Surrogate-model predictions (not simulated directly):

- AgBi2As3Se8 in #5, (11-1) slab, from the bulk band edges: ML-r2SCAN+rVV10 ionisation energy 5.20 eV
- Na2Sn(OH)6 in R-3, (01-12) surface, from the bulk band edges: ML-r2SCAN ionisation energy 6.08 eV
- francium gadolinium zinc selenide (FrGdZnSe3) in #63, (010) slab, from the bulk band edges: ML-HSE06 ionisation energy 3.65 eV
- potassium diuranate in #14, (001) slab, from the bulk band edges: ML-r2SCAN ionisation energy 5.15 eV
- Mo2S5 in P3m1, (10-11) surface, from the bulk band edges: ML-r2SCAN+rVV10 ionisation energy 5.52 eV
- aluminum tin tantalum oxide (AlSnTaO6) in #150, (30-34) slab, from the bulk band edges: ML-r2SCAN+rVV10 ionisation energy 8.10 eV
- Ce2H4S in #166, (11-23) slab, from the bulk band edges: ML-r2SCAN+rVV10 ionisation energy 3.55 eV
- Na2SbAsO6 in #146, (10-14) slab, from the bulk band edges: ML-r2SCAN ionisation energy 7.40 eV